{"formula": "triclinic LiHgSi3B3O12", "sg": "P-1, no. 2", "xc": "ML-r2SCAN", "hole effective mass [m0]": 7.4}
{"formula": "tetragonal Ba2Pr6BN5Cl10", "sg": "P-4, no. 81", "xc": "ML-r2SCAN", "hole effective mass [m0]": 10.0}
{"formula": "Mg4P6N12Te", "sg": "R3", "xc": "ML-r2SCAN", "hole effective mass [m0]": 5.0}
{"formula": "Sr2CrBiO6", "sg": "Ama2", "xc": "ML-r²SCAN+U", "hole effective mass [m0]": 7.7}
{"formula": "rhombohedral NaTlO2", "sg": "R-3m, no. 166", "xc": "ML-r2SCAN", "hole effective mass [m0]": 2.40}
{"formula": "orthorhombic BaBi3O4SeI", "sg": "Pmc21, no. 26", "xc": "ML-r2SCAN", "hole effective mass [m0]": 1.30}
{"formula": "rhombohedral Bi4GeTe6S", "sg": "R3m, no. 160", "xc": "ML-r²SCAN+rVV10", "hole effective mass [m0]": 0.34}
{"formula": "monoclinic AgCa2(SeO3)2(OH)", "sg": "P21/c, no. 14", "xc": "ML-r2SCAN", "hole effective mass [m0]": 7.8}
{"formula": "rhombohedral CsWCl6", "sg": "R-3m, no. 166", "xc": "ML-r²SCAN+U", "hole effective mass [m0]": 8.7}
{"formula": "cubic Rb2Ti2O5", "sg": "P-43m, no. 215", "xc": "ML-r2SCAN", "hole effective mass [m0]": 6.8}
{"formula": "triclinic O16H10Cu3N7S3", "sg": "P1, no. 1", "xc": "ML-r²SCAN+rVV10", "hole effective mass [m0]": 11.9}
{"formula": "monoclinic ordered ZnTe0.25Se0.75", "sg": "C2, no. 5", "xc": "ML-r²SCAN+rVV10", "hole effective mass [m0]": 0.59}
{"formula": "monoclinic InSbBr6", "sg": "C2, no. 5", "xc": "ML-r²SCAN+rVV10", "hole effective mass [m0]": 1.78}
{"formula": "triclinic Ge14H15Cl2N3Zn", "sg": "P-1, no. 2", "xc": "ML-r²SCAN+rVV10", "hole effective mass [m0]": 1.78}
{"formula": "triclinic Rb3Mn3V4O16", "sg": "P-1, no. 2", "xc": "ML-r²SCAN+U", "hole effective mass [m0]": 10.4}
{"formula": "MgVO2", "sg": "P1", "xc": "ML-r²SCAN+U", "hole effective mass [m0]": 9.9}